Learned estimates of DFT results for real and hypothetical materials (not first-principles results)

formula & functional & density [g/cm³] \\
\hline
amorphous Si53Mg38Ti6La3 oxynitride with 30% N & an ML model of a learned potential & 2.96 \\
melt-quenched amorphous Se0.47As0.33S0.2 & an ML model of a learned potential & 3.83 \\
melt-quenched amorphous silicon yttrium oxynitride (Si0.85Y0.15O0.962N0.642) & an ML model of a learned potential & 3.07 \\
melt-quenched amorphous Ba0.51Se0.49 & an ML model of a learned potential & 4.70 \\
amorphous Si56Ti44 oxynitride with 13% N & an ML model of a learned potential & 3.00 \\
melt-quenched amorphous Si0.63Y0.23Ti0.14Ox & an ML model of a learned potential & 3.05 \\
amorphous As20S74Se6 & an ML model of a learned potential & 2.59 \\
melt-quenched amorphous Se0.89Si0.06Ga0.05 & an ML model of a learned potential & 3.96 \\